Approximate values from a learned model for real and hypothetical materials

According to ML-HSE06, orthorhombic Ga9Co12Pd (C222_1, #20) has an estimated band gap of 0.00 eV.